Estimated by a model fitted to DFT

Cu3TaS4(100)/NaErS2(10-14); surrogate r2SCAN+rVV10; work of separation 0.8 J/m²
Pbcn V2C(010) on Pnma Fe3C(010); surrogate r2SCAN+rVV10; work of separation 5.3 J/m²
SnO2(100)/ThSiO4(100); surrogate r2SCAN+rVV10; work of separation 1 J/m²
Ir3Si(001)/MgTi2O5(110); surrogate r2SCAN+rVV10 (remark: this method failed a lab check: work of separation); work of separation 1.5 J/m²